README: all listed values are machine-learned estimates of what the stated method would give and should not be cited as calculations or measurements. Some random noise has been added.

We consider P on the C sublattice adjacent to a single Te atom replacing C in 3C-SiC, for which the ML-estimated HSE06 binding energy (drop in energy from two distant neutral defects to one neutral pair) is 0.35 eV.
As for the Sb_C substitutional defect adjacent to P substituting for C in SiC (P63mc), the neutral binding energy (referenced to the two isolated neutral defects, positive if pairing is favoured) with ML-estimated HSE06 comes out at about 0.56 eV.
At the ML-estimated HSE06 level, the defect-defect binding energy for a defect pair in ZnS (F-43m) with a single Ru interstitial next to a single Cu interstitial (remark: all defects neutral) is 0.2 eV.
For reference, the ML-estimated HSE06 defect-pair binding energy (all species neutral, positive for attraction) for Ba substituting for Si and an empty Si lattice site on neighbouring sites in 3C-SiC is 3.84 eV.
For reference, the ML-estimated HSE06 pair binding energy (neutral charge states, negative if unbound) for Ta at a site normally held by B and an extra Pd atom between lattice sites in adjacent positions in the BN (P63/mmc) lattice is about 2.1 eV.
Modelling the nearest-neighbour configuration of W at a site normally held by Sc and one Y atom in place of a host Sc atom in Sc2O3 with ML-estimated HSE06, one finds that the neutral binding energy (referenced to the two isolated neutral defects, positive if pairing is favoured) is 0.7 eV.
The ML-estimated HSE06 value of the neutral-pair binding energy for the nearest-neighbour pair of the Na interstitial and the As_O substitutional defect in SnO (P4/nmm) is 1.19 eV.
ML-estimated HSE06 | the first-neighbour pair formed by one P atom in place of a host Mg atom and Se occupying one O site in rock-salt MgO | pair binding energy (neutral charge states, negative if unbound) | 0.6 eV
The value we adopt for the ML-estimated HSE06 binding energy (neutral pair relative to its separate neutral parts, positive if bound) of the nearest-neighbour pair of Be substituting for Mg and the C-on-O substitution in MgO (Fm-3m) is 1.15 eV.
At the ML-estimated HSE06 level, the defect binding energy (pair and separate parts all uncharged, positive means bound) for zinc-blende BAs with a single Cl interstitial sitting right next to C at a site normally held by As is about 2.3 eV.
